Estimated by a model fitted to DFT

Q: What does ML-estimated HSE06 give for He_int with charge 0 in Ga2O3 (β-phase)?
A: The rate-limiting migration barrier is 0.54 eV.